trigonal Al5ZnCu4 (space group No. 164)
functional: ML-DFT (r2SCAN)
formation energy from the elements: -0.17 eV atom⁻¹

(20-1)-oriented monoclinic Pr2BC surface (space group No. 12)
functional: ML-RPBE
hydrogen adsorption energy calculated with the RPBE functional: -0.72 eV

trigonal Er2O2Se(0001) with a cubic CdS(100) overlayer
functional: ML-r2SCAN+rVV10 with HSE06 band edges
remark: 4f levels left out
barrier height for holes going from the film to the substrate: -1.12 eV

amorphous B-La-Si-O-N (cation ratio B:La:Si = 63:26:11, N/(N+O) = 0.23)
functional: ML-DFT (r2SCAN)
remark: a learned potential made the glass
zero-frequency dielectric constant: 10.5

Ni3PtMg4 (space group P4/mmm)
functional: ML-DFT (r2SCAN)
intrinsic resistivity at 300 K: 5.0 μΩ-cm

orthorhombic GaFeCdCaO5 (space group No. 19)
functional: ML-DFT (r2SCAN)
bulk modulus K: 146 GPa

Pnma SrRuO3(010) on P42/nmc Nb4O5(100)
functional: ML-r2SCAN+rVV10
remark: this method failed a lab check
ideal work of separation (W_sep): 4.72 J/m2

(01-12)-oriented rhombohedral Ag2Na2Ge surface (space group No. 166)
functional: ML-RPBE
hydrogen adsorption energy calculated with the RPBE functional: 0.11 eV